Learned estimates of DFT results for real and hypothetical materials (not simulated directly)

Rb₄NpAc₃S₈ (R3̄m) | ML-r²SCAN+rVV10 shifted to the HSE06 gap | refractive index n in the crystallographic c direction at λ = 589 nm 2.06
TlHGeO₂ (Pnna) | ML-r²SCAN shifted to the HSE06 gap | refractive index n in the crystallographic c direction at λ = 589 nm 2.10